At the ML-r2SCAN level, La₂Cu₃Si (space group Fmmm) shows a reflectance (450 nm) of 42.1 %.

According to ML-r2SCAN, InAg4Se3 (space group P4/mmm) has a reflectance (450 nm) of 35.2 %.

At the ML-r2SCAN+rVV10 level, Ba₂Mg₃Bi₂ (space group C2/m) shows a reflectance (450 nm) of 46.5 %.

At the ML-r2SCAN level, MgZnPd3 (space group P63/mmc) shows a reflectance (450 nm) of 55.3 %.